According to ML-DFT (r2SCAN), ScCoIr (Imma, No. 74) has a cohesive energy of 5.96 eV/atom. According to ML-DFT (r2SCAN), LaCuO2 (C2/m, No. 12) has a cohesive energy of 5.84 eV/atom. According to ML-DFT (r2SCAN), NiCuGa4 (I41/amd, No. 141) has a cohesive energy of 3.54 eV/atom. At the ML-r²SCAN+rVV10 level, MnAs12S11O54 (P1, No. 1) shows a cohesive energy of 4.21 eV/atom. According to ML-DFT (r2SCAN), La4Ag2O (I4/mmm, No. 139) has a cohesive energy of 4.45 eV/atom. According to ML-r²SCAN+rVV10, CsK2AgO2 (I4/mmm, No. 139) has a cohesive energy of 3.03 eV/atom. According to ML-DFT (r2SCAN), Sr4MgO5 (I4, No. 79) has a cohesive energy of 5.19 eV/atom. According to ML-r²SCAN+rVV10, ZnIn2GeP4 (I-42m, No. 121) has a cohesive energy of 3.42 eV/atom. According to ML-r²SCAN+rVV10, Rb4LaCe2YS8 (P21, No. 4) has a cohesive energy of 4.94 eV/atom. At the ML-r²SCAN+rVV10 level, Ca5Al6In9Cu5 (P3) shows a cohesive energy of 3.44 eV/atom. At the ML-DFT (r2SCAN) level, Mn8Sn2Bi (C2/m, No. 12) shows a cohesive energy of 3.10 eV/atom. According to ML-DFT (r2SCAN), Sc3As5O12 (I-43m) has a cohesive energy of 5.26 eV/atom. According to ML-DFT (r2SCAN), La2ScSn2Ge3As (Imma, No. 74) has a cohesive energy of 4.40 eV/atom. According to ML-DFT (r2SCAN), Ir2GaCo3 (P63/mmc, No. 194) has a cohesive energy of 5.25 eV/atom. At the ML-DFT (r2SCAN) level, Li3Sc5O8 (R-3m, No. 166) shows a cohesive energy of 6.15 eV/atom. At the ML-DFT (r2SCAN) level, Al7InAg8Se8S8 (P-1) shows a cohesive energy of 3.69 eV/atom.